- La3KO6 in P2/m: ML-r²SCAN highest polar longitudinal frequency 709 cm-1
- Mn2TiGe2O8 in P4bm: ML-r²SCAN highest polar longitudinal frequency 862 cm-1
- BaY2MnSe5 in I4/mcm: ML-r2SCAN and PBEsol+U highest polar longitudinal frequency 285 cm-1
- O14PuSi2Sr8 in C2: ML-r²SCAN highest polar longitudinal frequency 949 cm-1
- Ca3MnO6Pd in R-3c: ML-r2SCAN+U and HSE06 highest polar longitudinal frequency 647 cm-1
- BaLa2O4 in P2/m: ML-r2SCAN and HSE06 highest polar longitudinal frequency 555 cm-1
- CsTeH3WN8O2 in P-1: ML-r2SCAN and r2SCAN+rVV10 highest polar longitudinal frequency 3592 cm-1
- Ba3GaS4Br in Pnma: ML-r2SCAN and r2SCAN+rVV10 highest polar longitudinal frequency 402 cm-1
- CsLaO4Ti in P4/nmm: ML-r²SCAN highest polar longitudinal frequency 816 cm-1
- O14Ru3Sr6 in P3: ML-PBEsol+U highest polar longitudinal frequency 798 cm-1
- Rb2Pd3Se4 in Fmmm: ML-r²SCAN highest polar longitudinal frequency 246 cm-1
- Cr5Hg2LiS12Zn2 in P-1: ML-r²SCAN highest polar longitudinal frequency 400 cm-1
- Ca3GeTe4 in P4/mmm: ML-r2SCAN+rVV10 and r2SCAN highest polar longitudinal frequency 214 cm-1
- Se2Te2VW in P-6m2: ML-r2SCAN+U+rVV10 and HSE06 highest polar longitudinal frequency 326 cm-1
- C3GeN7Pu2 in P2/c: ML-r²SCAN highest polar longitudinal frequency 2239 cm-1
- potassium hexaiodotellurate (K2TeI6) in Fm-3m: ML-r2SCAN and r2SCAN+rVV10 highest polar longitudinal frequency 178 cm-1
- Al2BaS6Si in P1: ML-r²SCAN highest polar longitudinal frequency 586 cm-1
- NaNbS2 in P63/mmc: ML-r²SCAN highest polar longitudinal frequency 410 cm-1
- CsSb4F13 in I-4: ML-r²SCAN highest polar longitudinal frequency 594 cm-1
- O6Pb2SeZn in P-1: ML-r²SCAN highest polar longitudinal frequency 881 cm-1
- ZnGa2SiSb4 in I-42m: ML-r2SCAN and r2SCAN+rVV10 highest polar longitudinal frequency 349 cm-1
- Ag2SiS3 in Cc: ML-r2SCAN and r2SCAN+rVV10 highest polar longitudinal frequency 592 cm-1
- AsLaNiO in P4/nmm: ML-r²SCAN highest polar longitudinal frequency 489 cm-1